Values estimated by a neural network (not first-principles results)

With ML-r2SCAN, we obtain for amorphous Si68P16Zr16 oxide (remark: a learned potential made the glass) an ε$_s$ of 5.18.
With ML-r2SCAN, we obtain for amorphous Nb$_2$O$_5$-La$_2$O$_3$-GeO$_2$ (molar ratio 54.1:29.4:16.5) (remark: a learned potential made the glass) an ε$_s$ of 21.1.
Calculations on amorphous ZnO-TiO$_2$-Al$_2$O$_3$-HfO$_2$ (molar ratio 39.1:35.9:8.7:16.3) with ML-r2SCAN (remark: a learned potential made the glass) yield an ε$_s$ of 18.3.
Calculations on amorphous B64Al21W15 oxide with ML-r2SCAN (remark: a learned potential made the glass) yield an ε$_s$ of 5.03.
With ML-r2SCAN, we obtain for amorphous Sb$_{89}$Al$_{11}$ (remark: a learned potential made the glass) an ε$_s$ of 30.1.
Calculations on amorphous SiO$_2$-TiO$_2$ (29 mol% TiO$_2$, balance SiO$_2$) with ML-r2SCAN (remark: a learned potential made the glass) yield an ε$_s$ of 6.00.
With ML-r2SCAN, we obtain for amorphous BaO-doped HfO$_2$ (16 mol% BaO) (remark: a learned potential made the glass) an ε$_s$ of 17.4.
With ML-r2SCAN, we obtain for amorphous ZrO$_2$-SiO$_2$-TiO$_2$ (40 mol% SiO$_2$ and 7 mol% TiO$_2$, balance ZrO$_2$) (remark: a learned potential made the glass) an ε$_s$ of 12.8.
Calculations on amorphous Y$_{0.81}$Si$_{0.15}$B$_{0.04}$O$_{0.91}$N$_{0.45}$ with ML-r2SCAN (remark: a learned potential made the glass) yield an ε$_s$ of 18.5.
With ML-r2SCAN, we obtain for amorphous HfO$_2$-doped Y$_2$O$_3$ (16.5 mol% HfO$_2$) (remark: a learned potential made the glass) an ε$_s$ of 18.6.
With ML-r2SCAN, we obtain for amorphous Al69Zr21Hf6Y4 oxynitride with 18% N (remark: a learned potential made the glass) an ε$_s$ of 13.5.
With ML-r2SCAN, we obtain for amorphous Ta38B37Na25 oxide (remark: a learned potential made the glass) an ε$_s$ of 10.2.